{"formula": "AgAlSSe", "sg": "Cc, no. 9", "xc": "ML-r2SCAN", "mean linear CTE at 300 K [ppm/K]": 6.2}
{"formula": "BaO₉Pt₄", "sg": "Pmmn, no. 59", "xc": "ML-r2SCAN", "mean linear CTE at 300 K [ppm/K]": 5.8}
{"formula": "Ag₅Cu₆Mg", "sg": "P3̄m1, no. 164", "xc": "ML-r²SCAN, quasi-harmonic to first order", "average linear CTE at 300 K (r2SCAN) [ppm/K]": 19.2}
{"formula": "Ba₃O₅Zr", "sg": "P6₃mc, no. 186", "xc": "ML-r2SCAN", "mean linear CTE at 300 K [ppm/K]": 11.5}
{"formula": "C₇MgSnTh", "sg": "I4/m, no. 87", "xc": "ML-r²SCAN, quasi-harmonic to first order", "average linear CTE at 300 K (r2SCAN) [ppm/K]": 9.7}
{"formula": "AlLiP₂Te₆", "sg": "P3̄1c, no. 163", "xc": "ML-r²SCAN+rVV10, quasi-harmonic to first order", "average linear CTE at 300 K (r2SCAN) [ppm/K]": 17.3}
{"formula": "GaNiTm₂", "sg": "P2₁/m, no. 11", "xc": "ML-r²SCAN, quasi-harmonic to first order", "average linear CTE at 300 K (r2SCAN) [ppm/K]": 11.8}
{"formula": "Cs₂F₆NaTm", "sg": "Fm3̄m, no. 225", "xc": "ML-r²SCAN, quasi-harmonic to first order", "average linear CTE at 300 K (r2SCAN) [ppm/K]": 27.5}
{"formula": "F₆Ga₂Zr", "sg": "C2/m, no. 12", "xc": "ML-r2SCAN", "mean linear CTE at 300 K [ppm/K]": 23.9}
{"formula": "La₃Ni₄Sc", "sg": "Pm, no. 6", "xc": "ML-r²SCAN, quasi-harmonic to first order", "average linear CTE at 300 K (r2SCAN) [ppm/K]": 11.8}
{"formula": "KO₃Sr", "sg": "I4/mcm, no. 140", "xc": "ML-r²SCAN, quasi-harmonic to first order", "average linear CTE at 300 K (r2SCAN) [ppm/K]": 23.8}
{"formula": "AuNi₂PdTe₂", "sg": "C2/m, no. 12", "xc": "ML-r2SCAN", "mean linear CTE at 300 K [ppm/K]": 15.0}
{"formula": "TiPtSi", "sg": "F-43m", "xc": "ML-r²SCAN, quasi-harmonic to first order", "average linear CTE at 300 K (r2SCAN) [ppm/K]": 6.3}
{"formula": "FeO₃Sc", "sg": "R3c, no. 161", "xc": "ML-r²SCAN+U", "mean linear CTE at 300 K [ppm/K]": 7.0}
{"formula": "AsPSnZn", "sg": "I2₁2₁2₁, no. 24", "xc": "ML-r²SCAN, quasi-harmonic to first order", "average linear CTE at 300 K (r2SCAN) [ppm/K]": 6.5}
{"formula": "Ce3NiGe2", "sg": "Pnma", "xc": "ML-r²SCAN, quasi-harmonic to first order", "average linear CTE at 300 K (r2SCAN) [ppm/K]": 11.1}